Surrogate-model predictions for possibly hypothetical materials:

Fe6In5Ta [C2/m]; ML-DFT-r2SCAN; largest spin moment within a sphere 2.64 μB
CrMo2O8Tl [P-3m1]; ML-r2SCAN+U; largest spin moment within a sphere 2.44 μB
Pd5VZr6 [Cmmm]; ML-DFT-r2SCAN; largest spin moment within a sphere 1.96 μB
GaIrRhSc [F-43m]; ML-DFT-r2SCAN; largest spin moment within a sphere 0.22 μB
Al4V2Fe3Co [P21]; ML-DFT-r2SCAN; largest spin moment within a sphere 1.95 μB
Ba3LiRu2 [P4/mmm]; ML-DFT-r2SCAN; largest spin moment within a sphere 0.41 μB
CuNb2O8SrZn [P-1]; ML-r2SCAN+U; largest spin moment within a sphere 0.75 μB
AsGeN2V4 [Pcca]; ML-DFT-r2SCAN; largest spin moment within a sphere 1.20 μB
Al8FeNi9Pt9Zn3 [I-4m2]; ML-DFT-r2SCAN; largest spin moment within a sphere 3.18 μB
Ca3HNi3Sb4Ti [P4mm]; ML-DFT-r2SCAN; largest spin moment within a sphere 0.64 μB
Ba4CaFe [P21/m]; ML-DFT-r2SCAN; largest spin moment within a sphere 2.67 μB
CoCuHf [P-62m]; ML-DFT-r2SCAN; largest spin moment within a sphere 1.07 μB